In place of calculations or measurements, all entries below give a machine-learned model's estimate of what the named method would yield. Some random noise has been added.

What does ML-estimated HSE06 give for the binding energy (positive if they attract) (between neutral defects) of the Li-B pair (Li_Si–B_Si) in zinc-blende SiGe (modeled as an ordered alloy)? 0.5 eV.
If ML-estimated r²SCAN is used for one Te atom in place of a host Si atom at an interface site in the Au2Ga/Si (110) stack (remark: an idealized interface), the resulting interface segregation energy (lowest-energy interface site minus semiconductor bulk site) is about -1.9 eV.
Question: For a single Ti interstitial held at the dopant-decorated vacancy Sb4V in Si, what is the sequential binding energy (energy with which the preformed neutral cluster holds one further neutral interstitial) in ML-estimated HSE06? Answer: 1.3 eV.
The entry for Be occupying one Si site at the interface of Si (100) with an overlayer of Rh2Sb (remark: an idealized interface) records the ML-estimated r²SCAN energy of segregation (dopant at the optimal interface site minus dopant in the semiconductor) as -1.88 eV.
System: the complex formed by a vanadium substitutional on In and an In vacancy defect in cubic diindium trioxide; functional: ML-estimated HSE06; binding energy Eb (energy released on pairing) for neutral pair from neutral constituents: 3.8 eV.
The interfacial segregation energy (energy at the preferred interface site, taking the semiconductor interior as zero) that ML-estimated r²SCAN assigns to substitutional Al at the junction of Cr3Ge and Ge (111) (remark: an idealized interface) is about -0.8 eV.
Going by ML-estimated HSE06, the association energy (neutral defects, > 0 is attractive) for a Nb-for-Ge substitution neighboring a Cu-for-Si substitution in zinc-blende Si₀.₅Ge₀.₅ (long-range-ordered alloy) should be 1.96 eV.
ML-estimated r²SCAN+rVV10 predicts the relaxed interfacial work of separation for the Pt (111)-on-Ni2B (101) interface carrying O at an areal density of 13.6 nm^-2 (remark: this method has passed no lab check, and failed one on pairs that react) to be 0.4 J/m².
The ML-estimated HSE06 number for the binding energy (positive if they attract) (between neutral defects) of the complex formed by Ta at the Al position and As at the N position (TaAl–AsN) in AlN is 0.5 eV.
In ML-estimated HSE06, the binding energy (positive if they attract) (between neutral defects) associated with a nearest-neighbor Zn$_\text{Zr}$–B$_\text{i}$ pair in zircon (ZrSiO$_4$) is 7.9 eV.
